Task: estimate the ML-DFT-HSE06 result for orthorhombic Cr3Bi2O12 (Pbcn).
Answer: estimated band gap 3.10 eV

Task: estimate the ML-DFT-HSE06 result for monoclinic TiRhCl6 (C2).
Answer: estimated band gap 2.36 eV

Task: estimate the ML-DFT-HSE06 result for AgC3N4H2 (Pna21).
Answer: estimated band gap 3.49 eV

Q: What does ML-DFT-HSE06 give for monoclinic AlLaBa3GeO8 (Pc)?
A: The estimated band gap is 5.71 eV.

Task: estimate the ML-DFT-HSE06 result for monoclinic Ba6Se2PN (P2_1/c).
Answer: estimated band gap 0.00 eV

Q: What does ML-DFT-HSE06 give for PKU-5 (Al4B6O15)?
A: The estimated band gap is 7.82 eV.

Q: What does ML-DFT-HSE06 give for monoclinic Ni3Fe3Ga2Ge (P2/c)?
A: The estimated band gap is 0.00 eV.

Task: estimate the ML-DD-r2SCANH with spin-orbit coupling result for tetragonal barium calcium tungstate (I4/m).
Answer: estimated band gap 5.29 eV

Task: estimate the ML-DFT-HSE06 result for orthorhombic Al2Zr2Ca8O15 (Cmcm).
Answer: estimated band gap 5.20 eV

Task: estimate the ML-DFT-HSE06 result for rhombohedral WHgSe2 (R3m).
Answer: estimated band gap 0.93 eV

Q: What does ML-DD-r2SCANH with spin-orbit coupling give for triclinic MgCaSeS (P-1)?
A: The estimated band gap is 4.27 eV.

Q: What does ML-DFT-HSE06 give for tetragonal AgHg2BS4 (I-42m)?
A: The estimated band gap is 1.34 eV.